Calculated results with some random noise added

[approximate HSE06] HfO2 in Pca21, pair made of a Mg dopant on a Hf site and a Mg dopant on a Hf site (remark: the host may rearrange around Mg_Hf(0)): pair binding energy for (Mg_{Hf}–Mg_{Hf}) (q = -2) from Mg_{Hf} (q = -2) + Mg_{Hf} (q = 0) (positive means attraction) = 1.18 eV